Estimated by a model fitted to DFT

When the Cl<sub>i</sub>–Br<sub>Sb</sub> complex in zinc-blende GaSb (space group F-43m) is calculated with estimated HSE, the E<sub>bind</sub> (positive if bound) for neutral defects is 0.84 eV.
When Fe on Ga's site next to a vacancy of As in zinc-blende GaAs (space group F-43m) is calculated with surrogate HSE, the E<sub>bind</sub> (positive if bound) for Fermi level in the middle of the gap is 0.93 eV.
When the Fe<sub>i</sub>–Li<sub>Zn</sub> complex in zincite (ZnO) is calculated with estimated HSE, the E<sub>bind</sub> (positive if bound) for Fermi level at the valence band maximum is 2.31 eV.
When Cl migration by the interstitial mechanism in ZrO2 (space group P21/c) (monoclinic, charge +3) is calculated with ML-r²SCAN, the migration barrier is 2.06 eV.
When Ag on In's site next to Ga on In's site in zinc-blende InP (space group F-43m) is calculated with surrogate HSE, the E<sub>bind</sub> (positive if bound) for neutral defects is 0.07 eV.
We ran ML-predicted HSE on the Si<sub>Zr</sub>–Sc<sub>Hf</sub> complex in ordered Hf<sub>0.5</sub>Zr<sub>0.5</sub>O<sub>2</sub> (space group Pc) (compositionally ordered alloy) and found that its E<sub>bind</sub> (positive if bound) for neutral defects is 0.62 eV.
When the W<sub>Zn</sub>–Re<sub>In</sub> complex in ZnGaInO<sub>4</sub> (space group P2/m) (compositionally ordered alloy) is calculated with ML-HSE (remark: shallow levels aren't counted), the transition level ε(2+/+) measured down from the CBM is 0.27 eV.
When the Fe<sub>i</sub>–Lu<sub>Hf</sub> complex in o-HfO<sub>2</sub> (space group Pca2<sub>1</sub>) is calculated with estimated HSE, the E<sub>bind</sub> (positive if bound) for Lu<sub>Hf</sub><sup>-</sup> + Fe<sub>i</sub><sup>+</sup> → (Lu<sub>Hf</sub>-Fe<sub>i</sub>)<sup>0</sup> is 0.34 eV.
We ran estimated HSE on P on Ge's site next to Te on Ge's site in diamond-cubic Ge (space group Fd-3m) and found that its E<sub>bind</sub> (positive if bound) for Fermi level in the middle of the gap is -0.41 eV.
We ran ML-estimated HSE on Be on Si's site next to Hf on Si's site in alpha-quartz SiO2 (space group P3221) (remark: shallow levels aren't counted) and found that its transition level ε(-/2-) measured from the VBM is 3.35 eV.
We ran ML-HSE on the W<sub>Ga</sub>–As<sub>O</sub> complex in β-Ga<sub>2</sub>O<sub>3</sub> and found that its E<sub>bind</sub> (positive if bound) for As<sub>O</sub><sup>-</sup> + W<sub>Ga</sub><sup>+</sup> → (As<sub>O</sub>-W<sub>Ga</sub>)<sup>0</sup> is 0.99 eV.
When the Mg<sub>Al</sub>–Mg<sub>Al</sub> complex in theta-Al<sub>2</sub>O<sub>3</sub> (space group C2/m) is calculated with estimated HSE, the E<sub>bind</sub> (positive if bound) for neutral defects is 0.42 eV.
When F on N's site next to a vacancy of N in wurtzite GaN (space group P63mc) is calculated with estimated HSE, the E<sub>bind</sub> (positive if bound) for neutral defects is 0.84 eV.
We ran ML-predicted HSE on Ca on B's site next to interstitial F in BN (space group F-43m) and found that its E<sub>bind</sub> (positive if bound) for Ca<sub>B</sub><sup>-</sup> + F<sub>i</sub><sup>-</sup> → (Ca<sub>B</sub>-F<sub>i</sub>)<sup>2-</sup> is 0.25 eV.
When Fe<sub>i</sub> diffusion in cuprite Cu<sub>2</sub>O (space group Pn-3m) (net charge 0) is calculated with estimated r²SCAN, the migration barrier is 0.58 eV.
We ran surrogate HSE on F on Si's site next to interstitial vanadium (V, which isn't a vacancy) in 3C-SiC (space group F-43m) (remark: shallow levels aren't counted) and found that its transition level ε(+/0) measured from the VBM is 1.51 eV.